{"formula": "R-3m Bi2Se3(0001)/P31c Si3N4(10-10)", "xc": "ML-r²SCAN+rVV10", "remark": "this method failed a lab check", "W_sep [J/m²]": 0.81}
{"formula": "P63/mmc GaS(0001) on Pmn21 Cu2CdSiS4(010)", "xc": "ML-r²SCAN+rVV10", "remark": "this method failed a lab check", "W_sep [J/m²]": 0.27}
{"formula": "Fm-3m NbN(100)/F-43m AlP(110)", "xc": "ML-r²SCAN+rVV10", "remark": "this method failed a lab check", "W_sep [J/m²]": 1.20}
{"formula": "P63mc CdSe(10-10)/I4122 CdAs2(110)", "xc": "ML-r²SCAN+rVV10", "remark": "this method failed a lab check", "W_sep [J/m²]": 0.60}